Estimates from a network trained on simulations for known or invented materials:

When the Ge/Ge₀.₉₆₈₇₅Sn₀.₀₃₁₂₅ heterojunction, strained to GaAs (001) is calculated with ML-HSE06 + spin-orbit coupling (remark: this method failed a lab check), the hole barrier from the first layer into the second is -0.1 eV.
When the Al₀.₅Ga₀.₅As₀.₃₁₂₅P₀.₆₈₇₅/GaAs heterojunction, strained to InP (110) is calculated with ML-HSE06 + spin-orbit coupling (remark: this method failed a lab check), the hole barrier from the first layer into the second is -0.4 eV.
When the Si₀.₃₇₅Ge₀.₅₆₂₅Sn₀.₀₆₂₅/Hg₀.₅Zn₀.₅S₀.₇₅Se₀.₂₅ heterojunction, strained to Si (001) is calculated with ML-HSE06 + spin-orbit coupling (remark: this method failed a lab check), the hole barrier from the first layer into the second is 1.1 eV.
We ran ML-HSE06 + spin-orbit coupling on In0.6875Ga0.3125As/In0.625Ga0.375As0.25P0.75 on InP(001) (remark: this method failed a lab check) and found that its hole barrier from the first layer into the second is 0.3 eV.
We ran ML-HSE06 + spin-orbit coupling on CdTe/Cd0.3125Mg0.6875Te on MgSe0.1875Te0.8125(110) (remark: this method failed a lab check) and found that its hole barrier from the first layer into the second is 0.5 eV.
When the Al₀.₂₅Ga₀.₇₅As/In₀.₃₁₂₅Al₀.₆₈₇₅As₀.₁₈₇₅P₀.₈₁₂₅ heterojunction, strained to Zn₀.₅Mg₀.₅Se (110) is calculated with ML-HSE06 + spin-orbit coupling (remark: this method failed a lab check), the hole barrier from the first layer into the second is 0.6 eV.
When the AlAs/Al₀.₅Ga₀.₅As₀.₈₇₅P₀.₁₂₅ heterojunction, strained to GaAs (001) is calculated with ML-HSE06 + spin-orbit coupling (remark: this method failed a lab check), the hole barrier from the first layer into the second is -0.2 eV.
We ran ML-HSE06 + spin-orbit coupling on the Hg₀.₀₆₂₅Zn₀.₉₃₇₅S₀.₄₃₇₅Se₀.₅₆₂₅/Al₀.₄₃₇₅Ga₀.₅₆₂₅As₀.₃₇₅P₀.₆₂₅ heterojunction, strained to In₀.₆₈₇₅Al₀.₃₁₂₅P (110) (remark: this method failed a lab check) and found that its hole barrier from the first layer into the second is -0.7 eV.
When the In₀.₈₁₂₅Al₀.₁₈₇₅P/Zn₀.₈₇₅Mg₀.₁₂₅S₀.₃₁₂₅Te₀.₆₈₇₅ heterojunction, strained to InP (001) is calculated with ML-HSE06 + spin-orbit coupling (remark: this method failed a lab check), the hole barrier from the first layer into the second is -0.2 eV.
We ran ML-HSE06 + spin-orbit coupling on the Al₀.₆₂₅Ga₀.₃₇₅P/AlSb heterojunction, strained to InP (001) (remark: this method failed a lab check) and found that its hole barrier from the first layer into the second is -0.8 eV.
We ran ML-HSE06 + spin-orbit coupling on In0.3125Ga0.6875Sb/GaP on GaAs(001) (remark: this method failed a lab check) and found that its hole barrier from the first layer into the second is 1.5 eV.
We ran ML-HSE06 + spin-orbit coupling on the Zn₀.₆₂₅Mg₀.₃₇₅S₀.₉₃₇₅Te₀.₀₆₂₅/Ge₀.₉₆₈₇₅Sn₀.₀₃₁₂₅ heterojunction, strained to In₀.₂₅Al₀.₂₅Ga₀.₅As₀.₃₁₂₅P₀.₆₈₇₅ (001) (remark: this method failed a lab check) and found that its hole barrier from the first layer into the second is -2.0 eV.